Estimates, from a fitted model

As for Cd0.17Mg0.83O (cadmium magnesium oxide), its ML-estimated bulk modulus is 143 GPa. As for Mn0.95Sr0.05O (manganese strontium oxide), its ML-estimated static dielectric constant is 18. As for Ca2BiO2 (calcium bismuth oxide), its ML-estimated formation enthalpy is -2.41 eV atom⁻¹. As for SrDyTlS3 (strontium dysprosium thallium sulfide), its ML-estimated hardness is 2.0 GPa.